Machine-learning estimates, not calculations

{"compound": "C", "space_group": "Fd-3m", "system": "single C vacancy directly beside Se at a site normally held by C", "method": "ML-HSE06", "remark": "shallow levels aren't counted", "energy of the -1/-2 transition above the valence band top [eV]": 4.71}
{"compound": "HfZrO4", "space_group": "Pc", "system": "complex of S in place of one O atom and substitutional Ta on the Hf sublattice, an ordered alloy", "method": "ML-estimated HSE06", "remark": "shallow levels aren't counted", "+5/+3 level, VBM-referenced [eV]": 1.4}
{"compound": "h-BN", "space_group": "P63/mmc", "system": "P replacing a B atom paired with interstitial Cu", "method": "ML-predicted HSE06", "remark": "shallow levels aren't counted", "transition level above valence band (+3/+1) [eV]": 1.31}
{"compound": "wurtzite ZnO", "space_group": "P63mc", "system": "C_O-Li_Zn pair", "method": "surrogate HSE06", "remark": "shallow levels aren't counted", "E(+3/+1) − E_VBM [eV]": 1.08}
{"compound": "bixbyite Y2O3", "system": "Ba on Y's site next to Zn on Y's site", "method": "ML-predicted HSE06", "remark": "shallow levels aren't counted", "0/-1 ionization level above the VBM [eV]": 1.32}
{"compound": "quartz-type GeO2", "system": "nearest-neighbor pair of a Te atom occupying an O site and S in place of one O atom", "method": "ML-predicted HSE06", "remark": "shallow levels aren't counted", "transition level for +1/0 relative to the VBM [eV]": 2.18}
{"compound": "4H-SiC", "space_group": "P63mc", "system": "As on Si's site next to La on C's site", "method": "surrogate HSE06", "remark": "shallow levels aren't counted", "+1/0 thermodynamic level (from VBM) [eV]": 1.59}
{"compound": "monoclinic ZrO2", "system": "nearest-neighbor pair of Y substituting for Zr and Na substituting for Zr", "method": "ML-predicted HSE06", "remark": "shallow levels aren't counted", "transition level above valence band (0/-1) [eV]": 0.8}